Neural-network predictions for known or invented materials (not first-principles results).

Al₂O₃/W₃Os interface / ML-DFT (r2SCAN) (remark: a learned potential made the glass; this method failed a lab check) / effective gate work function φm,eff: 4.18 eV